ML estimates for materials that may not exist

When rhombohedral MoLa6S12 (space group R-3, no. 148) is calculated with ML-r²SCAN, the r2SCAN-BTE orientationally averaged lattice thermal conductivity at 300 K in the isotopically pure limit is 1.60 W/mK. When monoclinic Tl2PdF8 (space group P21/c, no. 14) (absolute temperature 300 K) is calculated with ML-r²SCAN, the k_L (no isotope scattering) is 1.13 W/mK.